A fitted model's guesses for materials that may not exist (not first-principles results):

When CuFe$_{6}$Ga$_{6}$ in R-3m is calculated with ML-DFT (r2SCAN), the cohesive energy is 3.8 eV atom⁻¹. When Na$_{3}$GeTeSe$_{2}$ in P2$_{1}$/c is calculated with ML-r2SCAN+rVV10, the cohesive energy is 3.1 eV atom⁻¹. We ran ML-r2SCAN+rVV10 on C20H24In2N2O8 in P-1 and found that its cohesive energy is 4.9 eV atom⁻¹. When ZnNbN$_{2}$ in R-3m is calculated with ML-DFT (r2SCAN), the cohesive energy is 5.0 eV atom⁻¹. When Ca$_{3}$Mn$_{5}$Co$_{24}$Si$_{9}$Au$_{3}$ in P31m is calculated with ML-DFT (r2SCAN), the cohesive energy is 4.6 eV atom⁻¹. When Sc$_{2}$GeI$_{2}$ in R-3m is calculated with ML-DFT (r2SCAN), the cohesive energy is 4.2 eV atom⁻¹. When Ti$_{2}$CSb$_{2}$ in P-3m1 is calculated with ML-DFT (r2SCAN), the cohesive energy is 5.1 eV atom⁻¹. When K$_{5}$FeSnF$_{10}$ in P6$_{3}$mc is calculated with ML-DFT (r2SCAN), the cohesive energy is 4.1 eV atom⁻¹. We ran ML-DFT (r2SCAN) on Ni$_{6}$GaTe$_{2}$ in Cmmm and found that its cohesive energy is 4.1 eV atom⁻¹. We ran ML-DFT (r2SCAN) on Sc$_{2}$CrRh$_{9}$ in P4/mmm and found that its cohesive energy is 5.5 eV atom⁻¹. When K$_{5}$LiCa$_{3}$Ge$_{6}$Sb$_{12}$ in P-62m is calculated with ML-DFT (r2SCAN), the cohesive energy is 2.9 eV atom⁻¹. When Zn$_{8}$As$_{2}$Te$_{5}$ in P2$_{1}$/c is calculated with ML-DFT (r2SCAN), the cohesive energy is 2.3 eV atom⁻¹. We ran ML-DFT (r2SCAN) on La$_{3}$ZrGaGe$_{2}$Sb in P-3m1 and found that its cohesive energy is 4.8 eV atom⁻¹. We ran ML-DFT (r2SCAN) on Sc$_{2}$RhAl in Fm-3m and found that its cohesive energy is 5.0 eV atom⁻¹. When Ti$_{2}$Ir$_{5}$Pt in Pbam is calculated with ML-DFT (r2SCAN), the cohesive energy is 7.2 eV atom⁻¹. When ZnIr$_{5}$ in Imm2 is calculated with ML-DFT (r2SCAN), the cohesive energy is 6.2 eV atom⁻¹. We ran ML-DFT (r2SCAN) on Sr$_{3}$Mg$_{7}$Zn$_{4}$ in C2/m and found that its cohesive energy is 1.8 eV atom⁻¹. When Zr$_{3}$Al$_{7}$GaNi$_{2}$ in R3 is calculated with ML-DFT (r2SCAN), the cohesive energy is 4.7 eV atom⁻¹. We ran ML-r2SCAN+rVV10 on Ba$_{3}$Ga$_{2}$Se$_{7}$ in C2/c and found that its cohesive energy is 4.1 eV atom⁻¹. We ran ML-r2SCAN+rVV10 on Pa$_{8}$BeZn$_{3}$Cl$_{4}$ in R3m and found that its cohesive energy is 4.9 eV atom⁻¹. We ran ML-DFT (r2SCAN) on Ga$_{3}$Al$_{2}$Mo$_{3}$ in Immm and found that its cohesive energy is 4.2 eV atom⁻¹. We ran ML-DFT (r2SCAN) on NaY(CN$_{2}$)$_{2}$ in Pbcn and found that its cohesive energy is 5.8 eV atom⁻¹. When ordered Ta$_{0.5}$Nb$_{0.5}$Mn$_{2}$N$_{3}$ in P-1 is calculated with ML-DFT (r2SCAN), the cohesive energy is 5.5 eV atom⁻¹. We ran ML-DFT (r2SCAN) on ReIrCo$_{3}$ in P4/mmm and found that its cohesive energy is 5.7 eV atom⁻¹. We ran ML-DFT (r2SCAN) on Sr$_{3}$ScTi$_{2}$IO$_{12}$ in P312 and found that its cohesive energy is 5.6 eV atom⁻¹. When ScTe (scandium monotelluride) in Fm-3m is calculated with ML-r2SCAN+rVV10, the cohesive energy is 4.6 eV atom⁻¹. When LuTaFe$_{2}$ in Fm-3m is calculated with ML-DFT (r2SCAN), the cohesive energy is 5.3 eV atom⁻¹. When InAs3N6 in I-42d is calculated with ML-DFT (r2SCAN), the cohesive energy is 3.7 eV atom⁻¹. We ran ML-DFT (r2SCAN) on Tl$_{2}$Gd$_{2}$TiO$_{6}$ in C2/m and found that its cohesive energy is 5.9 eV atom⁻¹. We ran ML-DFT (r2SCAN) on ScGa4Ni2Pd9 in P-42m and found that its cohesive energy is 4.4 eV atom⁻¹. We ran ML-DFT (r2SCAN) on Cu$_{4}$Cd$_{9}$In$_{3}$ in I4/mmm and found that its cohesive energy is 2.1 eV atom⁻¹. When C$_{11}$H$_{14}$GaNO$_{2}$ in P-1 is calculated with ML-r2SCAN+rVV10, the cohesive energy is 4.8 eV atom⁻¹.